{"formula": "Nb (110) coating on CeO2 (111)", "xc": "ML-r2SCAN+rVV10 with HSE06 band edges", "Schottky barrier height for electrons [eV]": 0.67}
{"formula": "AgCs2SbCl6", "sg": "#225", "xc": "ML-HSEsol", "estimated VBM–CBM gap [eV]": 2.06}